Approximate values from a learned model for real and hypothetical materials (not calculations)

Crystal, Space group, Case, Functional, Isotropic part of the surface stress tensor (positive for tension) [N/m]
ZrSi, Cmcm, (001) surface, ML-r2SCAN meta-GGA, 1.50
Na2CuTiO4, C2/c, (1 1 0) face, ML-r²SCAN+U, 0.41
Ni4PdAg3, Imma, (0 1 1) face, ML-r2SCAN meta-GGA, 1.30
CoRh5, P-3m1, (01-11) face, ML-r2SCAN meta-GGA, 2.82
Sr2Au3, Cmcm, (0 0 1) face, ML-r2SCAN meta-GGA, 0.43
Ba5Rh2O9, P321, (03-32) face, ML-r2SCAN meta-GGA, 0.65
InAl11Te17, P6_3/mmc, (10-10) face, ML-r2SCAN meta-GGA, 0.29
GeS, Cmc21, (101) surface, ML-r²SCAN+rVV10, 0.13
LiAuSn4, I4/mcm, (1 1 0) face, ML-r2SCAN meta-GGA, 0.82
ScGaW2O8, P-3m1, (01-12) face, ML-r²SCAN+U, 0.23
Pr2Ca2Ni3C5, Cmm2, (1 0 0) face, ML-r2SCAN meta-GGA, 0.85
PdSi2, Fm-3m, (1 1 1) face, ML-r2SCAN meta-GGA, 0.96
BaTeF6, R-3m, (11-20) face, ML-r2SCAN meta-GGA, 0.42
CaSr15, P4/mmm, (114) surface, ML-r2SCAN meta-GGA, 0.13
YFe2P2, I4/mmm, (1 0 1) face, ML-r2SCAN meta-GGA, 0.32
BAgW2O8, C2/m, (1 1 0) face, ML-r2SCAN meta-GGA, 0.18
Cu2NiY2S6, C2/m, (1 0 0) face, ML-r2SCAN meta-GGA, 0.36
NbFe, Pm-3m, (1 1 1) face, ML-r2SCAN meta-GGA, 2.05
NiSnTe, Pbca, (1 0 0) face, ML-r2SCAN meta-GGA, -0.08
Zr3HfN4, R-3m, (01-18) surface, ML-r2SCAN meta-GGA, 3.86
CoTa2O6, P-31m, (2-1-12) surface, ML-r²SCAN+U, 0.29
Ca7Ga3N2, Cmmm, (0 1 0) face, ML-r2SCAN meta-GGA, 0.57
YRuSi2, P2_1/m, (1 0 -2) face, ML-r2SCAN meta-GGA, 1.44
Cu56Ni2Bi7B, Cmmm, (1 0 0) face, ML-r2SCAN meta-GGA, 1.41
TiPd5, P-62m, (10-11) face, ML-r2SCAN meta-GGA, 1.66
La12Mn3Al2Ga7W18, P-3m1, (01-12) face, ML-r2SCAN meta-GGA, 1.34
Mn2InGa2, P4/mbm, (3 1 0) face, ML-r2SCAN meta-GGA, 1.24
YPd2Si, Pnma, (1 0 1) face, ML-r2SCAN meta-GGA, 0.94
FeSeTaO6, P-31c, (10-10) face, ML-r²SCAN+U, -0.64
Sc8TiPd2, C2/m, (1 0 0) face, ML-r2SCAN meta-GGA, 0.88
YMg2, P6_3/mmc, (10-10) face, ML-r2SCAN meta-GGA, 0.46
Na, Im-3m, (1 0 0) face, ML-r2SCAN meta-GGA, 0.20